Estimates, from a fitted model

For each compound: ML-estimated melting point [K]; ML-estimated atomic volume [Å³]; ML-estimated formation enthalpy [eV/atom]; ML-estimated thermal conductivity [W/(m K)]; ML-estimated compression modulus [gigapascals]
CoI3, 564 33.9 -0.26 1.08 14.0
GaDy2, 1463 25.7 -0.56 4.86 61
Na8CeO6, 1287 14.18 -2.01 3.56 58
Zn5Ba4Rb6Ge3S18, 1258 27.0 -1.42 0.75 31.4
Y0.4La0.6, 1247 35.4 -0.06 9.7 32.1
HfSe, 2428 19.07 -1.28 6.5 141
PrP5, 1283 21.2 -0.67 3.44 51
Ba3TiSi3S11, 1303 25.3 -1.59 0.78 35.6
Ga2Mn, 1073 15.93 -0.19 11.8 79
Lu2Al, 1422 24.4 -0.38 11.1 66
Sn2Er3Br3F14, 987 19.19 -3.17 1.53 36.0
LuNiN2, 1805 10.97 -0.94 14.0 174
Ba0.09Co0.91F2, 1273 12.19 -2.49 2.78 88
Rb3TbCl6, 1073 34.9 -2.42 0.86 16.1
cubic CeK3I6 (Fm-3m, #225), 875 46.3 -1.70 0.64 11.9
CdCsI3, 709 42.2 -1.18 0.335 13.7
ZnH2, 417 11.14 0.04 5.01 23.2
ZnV, 1527 14.01 -0.06 35.0 127
PdTe3, 915 25.5 -0.25 15.4 60
PdCl4, 386 24.2 -0.41 3.26 15.7
NiSr, 1049 26.5 -0.04 7.8 35.3
Cl5Cs2La, 1018 34.6 -2.56 0.69 17.3
I9K3Sb2, 772 43.7 -0.88 0.337 12.6
GaNa3Cl6, 705 24.1 -1.85 0.96 19.9